Surrogate-model predictions

{"compound": "P6/mmm MgB2(10-10) on Cmc21 Si2N2O(100)", "method": "ML-r²SCAN+rVV10", "remark": "this method failed a lab check: work of separation", "work of separation [J/m²]": 2.68}
{"compound": "PtIn2(110) [Fm-3m]/HfGeO4(112) [I4_1/a]", "method": "ML-r²SCAN+rVV10", "remark": "this method failed a lab check: work of separation", "work of separation [J/m²]": 1.38}
{"compound": "Sc5Si3(0001) [P6_3/mcm]/CaAg(010) [Cmcm]", "method": "ML-r²SCAN+rVV10", "work of separation [J/m²]": 1.56}
{"compound": "TbHg(111) [Pm-3m]/Xe(111) [Fm-3m]", "method": "ML-r²SCAN+rVV10", "remark": "this method failed a lab check: work of separation", "work of separation [J/m²]": 0.45}
{"compound": "P63/mmc Hf2S(0001) on Pm-3m Pd3Sn(100)", "method": "ML-r²SCAN+rVV10", "work of separation [J/m²]": 5.07}
{"compound": "Ag(111) [Fm-3m]/HfS3(001) [P2_1/m]", "method": "ML-r²SCAN+rVV10", "remark": "this method failed a lab check: work of separation", "work of separation [J/m²]": 0.67}
{"compound": "Hf(0001)–PtCoO2(01−12) interface", "method": "ML-r²SCAN+rVV10", "remark": "this method has passed no lab check, and failed one on pairs that react", "work of separation [J/m²]": 4.46}
{"compound": "LiAlSi(100) [F-43m]/LaOF(001) [P4/nmm]", "method": "ML-r²SCAN+rVV10", "work of separation [J/m²]": 1.82}
{"compound": "R-3m RbLaS2(0001) on I4/mcm RbN3(100)", "method": "ML-r²SCAN+rVV10", "work of separation [J/m²]": 0.21}
{"compound": "P3221 SiO2(01-11) on P-3m1 Sm2O2S(0001)", "method": "ML-r²SCAN+rVV10", "work of separation [J/m²]": 2.33}
{"compound": "La10Si8O3(10-10) [P6/mmm]/Nb2GaC(0001) [P6_3/mmc]", "method": "ML-r²SCAN+rVV10", "work of separation [J/m²]": 3}
{"compound": "La(111)–Y-terminated YB2(11−21) interface", "method": "ML-r²SCAN+rVV10", "remark": "this method has passed no lab check, and failed one on pairs that react", "work of separation [J/m²]": 1.83}
{"compound": "V(100) [Im-3m]/NbB2(10-11) [P6/mmm]", "method": "ML-r²SCAN+rVV10", "work of separation [J/m²]": 4.42}
{"compound": "AuSn4(010) [Ccce]/Hf(10-10) [P6_3/mmc]", "method": "ML-r²SCAN+rVV10", "work of separation [J/m²]": 2.8}
{"compound": "Pm-3m LiTl(110) on I4/mmm WSi2(001)", "method": "ML-r²SCAN+rVV10", "work of separation [J/m²]": 1.76}
{"compound": "Fm-3m Cu(110) on Fddd InOF(101)", "method": "ML-r²SCAN+rVV10", "remark": "this method failed a lab check: work of separation", "work of separation [J/m²]": 1.3}